| crystal | space group | theory | hydrostatic bulk modulus [GPa] |
|---|---|---|---|
| Ba3Pb4Zr2O7S4 | I4/mmm | ML-r2SCAN | 67 |